Values estimated by a neural network for possibly hypothetical materials (not first-principles results).

Formula; Functional; Work function difference (V3B2 minus Cu3Au) [eV]
P4/mbm V3B2(100) on Pm-3m Cu3Au(110), fit 3; ML-r2SCAN+rVV10; -0.77